Crystal	Functional	Remark	Ev(β-In0.25Ga1.75O3) - Ev(β-Al1.5In0.5O3) [eV]
β-In0.25Ga1.75O3/β-Al1.5In0.5O3 on β-Ga2O3(001)	an ML model of a dielectric-dependent hybrid+SOC	this method failed a lab check	0.3